Estimates for ideal, clean interfaces

crystal	method	remark	result
tetragonal SrGa4(101)/cubic SrMg(100)	estimated r2SCAN+rVV10	-	work of separation (WoS) 1.88 J m-2
4H SiC(11-20) on P21/m HfS3(001)	estimated r2SCAN+rVV10	-	work of separation (WoS) 0.66 J m-2
film of Au(111) on Ta2B(101) (CuAl2 structure)	estimated r2SCAN+rVV10	this method has passed no lab check, and failed one on pairs that react	interfacial cleavage energy 3.52 J m-2
cubic LaNi2(111)/tetragonal TiGa3(001)	estimated r2SCAN+rVV10	-	work of separation (WoS) 2.36 J m-2
tetragonal CuAl2(101)/cubic La(111)	estimated r2SCAN+rVV10	-	work of separation (WoS) 2.5 J m-2
cubic AuZn(110)/tetragonal AlInP2(100) [zincblende (110)]	estimated r2SCAN+rVV10	this method failed a lab check: work of separation	work of separation (WoS) 1.59 J m-2
cubic LaRu2(100)/orthorhombic ZrPtGe(100)	estimated r2SCAN+rVV10	-	work of separation (WoS) 3.68 J m-2
delafossite CuCrO2(01-12)/tetragonal Ba2SnO4(001)	estimated r2SCAN+rVV10	-	work of separation (WoS) 0.89 J m-2
cubic ZrC(100)/tetragonal FePt(101)	estimated r2SCAN+rVV10	-	work of separation (WoS) 2.45 J m-2
R-3m Sb(0001) on Cmc21 SrBi2Ta2O9(100)	estimated r2SCAN+rVV10	this method failed a lab check: work of separation	work of separation (WoS) 0.36 J m-2
trigonal PtSe2(0001)/hexagonal Cr2AlC(0001)	estimated r2SCAN+rVV10	-	work of separation (WoS) 2.36 J m-2
antifluorite K2S(111)/rhombohedral Ga2O3(10-11)	estimated r2SCAN+rVV10	-	work of separation (WoS) 1.41 J m-2
hexagonal ScAl3C3(0001)/cubic Si(111)	estimated r2SCAN+rVV10	-	work of separation (WoS) 1.89 J m-2
InSe(0001) [P63/mmc]/cubic Ge(110)	estimated r2SCAN+rVV10	-	work of separation (WoS) 0.23 J m-2
antifluorite Ir2P(110)/cubic FeSi(110)	estimated r2SCAN+rVV10	this method failed a lab check: work of separation	work of separation (WoS) 3.53 J m-2
P-43m Cu3TaS4(100) on I41/a SrMoO4(001)	estimated r2SCAN+rVV10	-	work of separation (WoS) 0.75 J m-2
P63/mmc Co(10-10) on P4/mmm CoPt(001)	estimated r2SCAN+rVV10	-	work of separation (WoS) 4.41 J m-2
hexagonal TaSi2(10-10)/cubic PbTe(100)	estimated r2SCAN+rVV10	this method failed a lab check: work of separation	work of separation (WoS) 1.4 J m-2
tetragonal MoSi2(001)/orthorhombic Sr3GeO(010)	estimated r2SCAN+rVV10	this method failed a lab check: work of separation	work of separation (WoS) 1.82 J m-2
bcc Na(110)/α-V3S(100)	estimated r2SCAN+rVV10	-	work of separation (WoS) 1.21 J m-2
fcc Cu(100)/tetragonal Ba2CaWO6(001)	estimated r2SCAN+rVV10	this method failed a lab check: work of separation	work of separation (WoS) 0.97 J m-2
B2 TbMg(111)/rhombohedral HgIn(01-12)	estimated r2SCAN+rVV10	-	work of separation (WoS) 2.26 J m-2
film of Sr(001) on NaCl(001) (rock salt structure)	estimated r2SCAN+rVV10	this method failed a lab check: a work of adhesion's change between two substrates	interfacial cleavage energy 0.2 J m-2
NaCl-type TbTe(100)/tetragonal PbTiO3(210)	estimated r2SCAN+rVV10	this method failed a lab check: work of separation	work of separation (WoS) 1.68 J m-2